Estimates, from a fitted model

For each compound: ML-estimated forbidden gap [electron-volts]; ML-estimated highest optical phonon frequency [cm⁻¹]
Na₀.₃₅Li₀.₆₅H | 5.46 804
Na0.6BiAg0.4S2 | 1.01 265
InSe₀.₉₅S₀.₀₅Cl | 2.60 306
Cs₂TlLuCl₆ | 4.81 274
Rb₂Sr(SeO₄)₂ | 4.98 904
GeSe0.8Te0.2 | 0.75 194
CsGdSiO₄ | 6.33 961
CsH₃Mg | 4.31 1138
Cu₂GeS₂.₄₃Se₀.₅₇ | 1.55 396
LaTb₂AlSe₆ | 1.74 317
Ba₀.₉Cu₀.₁F₂ | 4.84 395
Sr₃Pr₂Co₄O₁₂ | 1.21 638
Ba₂PbTeO₆ | 2.76 721
NiNb₂S₅ | 0.28 426
K₀.₇₉₂Cs₀.₀₀₈Fe₁.₆Se₂ | 0.59 299
Tl₂InAlSe₄ | 1.59 371